| crystal | space group | case | method | remark | result |
|---|---|---|---|---|---|
| Zn3Se2Te | Immm | - | ML-HSE06 | - | predicted bandgap 0.14 eV |
| cubic YbHg(110)/tetragonal CuGaSe2(110) | - | - | ML-r2SCAN+rVV10 | this method failed a lab check | ideal work of separation 1.61 J/m^2 |
| Ba4ZrGe3O12 | R3m | - | ML-HSE06 | - | ΔEf -2.59 eV atom⁻¹ |
| hydrogen in nickel at 800 K | - | - | ML-r²SCAN | - | grain boundary segregation free energy -0.27 eV |
| amorphous Si73Ba17Ge7B3 oxide | - | - | ML-r2SCAN+rVV10 | a learned potential made the glass | elastic modulus 55 GPa |
| Nb4Hf3C8 | I4/mmm | - | ML-r²SCAN | - | B0 277 GPa |
| Na2HfF6 | P321 | - | ML-r²SCAN | without LO-TO splitting | highest phonon wavenumber at q = 0 (without LO–TO splitting) 567 1/cm |
| a-Si0.89Ti0.09B0.02O0.543N0.965 | - | - | ML-r²SCAN | a learned potential made the glass | static dielectric constant ε0 8.0 |
| TbPd2Al3 | P6/mmm | - | ML-r²SCAN | without LO-TO splitting | highest phonon wavenumber at q = 0 (without LO–TO splitting) 396 1/cm |
| a-Si3Sb10Se87 | - | - | ML-r2SCAN+D3 | a learned potential made the glass | formation energy per atom (ΔEf) 0.01 eV atom⁻¹ |
| trigonal Ag2BaS2(0001)/perovskite GdGaO3(100) | - | - | ML-r2SCAN+rVV10 | this method failed a lab check | ideal work of separation 0.76 J/m^2 |
| La2AuGe | P21/m | - | ML-r²SCAN | - | r2SCAN plasma frequency 2.36 eV |
| HfThN | Cmmm | - | ML-r²SCAN | - | electrical resistivity at 300 K 31.1 uOhm cm |
| junction between LaSc0.25Al0.75O3 and Na0.5K0.5TaO3, pseudomorphic on BaSnO3(001) | - | - | an ML model of a dielectric-dependent hybrid+SOC | this method failed a lab check | valence band offset (LaAl0.75Sc0.25O3 relative to K0.5Na0.5TaO3) -0.02 eV |
| Sc2BeAl2O7 | P-421m | (2 0 1)-oriented surface | ML-r²SCAN | - | VBM depth below vacuum 6.56 eV |
| a-Ag18Ga6As76 | - | - | ML-r2SCAN+rVV10 | a learned potential made the glass | formation energy per atom (E_form) 0.10 eV atom⁻¹ |